Crystal & Space group & Case & Method & Ionization potential (IP) [eV] \\
\hline
cubic zirconium vanadate & Pa$\bar{3}$ & (100) slab, from the bulk band edges & ML-HSE06 & 10.1 \\
CaMnP2O7 & P-1 & (110) surface, from the bulk band edges & ML-HSE06 & 7.5 \\
bismuth niobate & I4$_1$/amd & (100) slab, from the bulk band edges & ML-r2SCAN & 7.5 \\
LiFe(O$_2$)$_2$ & P4$_2$/n & (121) slab, from the bulk band edges & ML-r²SCAN+U & 7.3 \\
Ba$_{13}$Ga$_7$Re$_7$GeO$_{49}$ & P$\bar{1}$ & (001) slab, from the bulk band edges & ML-r2SCAN & 4.1 \\
Ca$_4$In$_6$O$_{13}$ & Iba2 & (100) slab, from the bulk band edges & ML-HSE06 & 6.2 \\
Y$_2$ZrMoO$_8$ & Cmmm & (010) slab, from the bulk band edges & ML-r2SCAN & 7.0 \\
Mg$_2$BeZnTe$_2$Se$_2$ & P2$_1$ & (10$\bar{1}$) slab, from the bulk band edges & ML-HSE06 & 6.2 \\
InAsSe$_3$ & R$\bar{3}$ & (2$\bar{1}$$\bar{1}$6) slab, from the bulk band edges & ML-HSE06 & 6.0 \\
Ba$_6$V$_3$SbO$_{16}$ & R3m & (11$\bar{2}$0) slab, from the bulk band edges & ML-HSE06 & 5.9 \\
PbSnSe2 & P21/c & (30-2) surface, from the bulk band edges & ML-HSE06 & 4.9 \\
SrCrP$_2$O$_7$ & P2$_1$/c & (102) slab, from the bulk band edges & ML-HSE06 & 5.3 \\
SrGe$_7$P$_{12}$ & R$\bar{3}$ & (0001) slab, from the bulk band edges & ML-HSE06 & 4.6 \\
C$_{15}$H$_{17}$N$_3$O$_2$S & P$\bar{1}$ & (11$\bar{1}$) slab, from the bulk band edges & ML-HSE06 & 5.8 \\
Al$_2$MoO$_6$ & P$\bar{3}$1m & (0001) slab, from the bulk band edges & ML-r2SCAN & 8.9 \\
Li$_2$MnGeO$_4$ & Pmn2$_1$ & (120) slab, from the bulk band edges & ML-r²SCAN+U & 5.2 \\